Nb2Ru5ZnB2 (P4/mbm) | ML-r2SCAN | intraband plasma frequency 3.5 eV
LuMoGe (P42/m) | ML-r2SCAN | intraband plasma frequency 2.6 eV
η-W3Mn3C | ML-r2SCAN | intraband plasma frequency 1.7 eV
Y8GaSn2 (C2/m) | ML-r2SCAN | intraband plasma frequency 1.7 eV
YMg4In2 (P42/mnm) | ML-r2SCAN | intraband plasma frequency 3.9 eV
Ti5NbSn2 (P-4m2) | ML-r2SCAN | intraband plasma frequency 2.5 eV
CuNi3O6 (Cmmm) | ML-r2SCAN+U | intraband plasma frequency 1.5 eV
ScRhB2 (Pnma) | ML-r2SCAN | ħω_p (r²SCAN) 2.1 eV
MgZr2Ir2 (Immm) | ML-r2SCAN | intraband plasma frequency 4.2 eV
V2FeAl (I4/mmm) | ML-r2SCAN | intraband plasma frequency 2.7 eV
Sc2NbCo2 (Immm) | ML-r2SCAN | intraband plasma frequency 3.3 eV
Zn12In15AgAu2 (P4/mmm) | ML-r2SCAN | intraband plasma frequency 7.3 eV
Fe4Rh3Ir (Pmmm) | ML-r2SCAN | intraband plasma frequency 4.7 eV
Li18MgGa2Cu2Ag4 (R-3m) | ML-r2SCAN | intraband plasma frequency 5.1 eV
Ga3Pb9SeS5 (R-3) | ML-r2SCAN | intraband plasma frequency 1.9 eV
Ga2CoCu13Ni6Ir (C2/m) | ML-r2SCAN | intraband plasma frequency 3.7 eV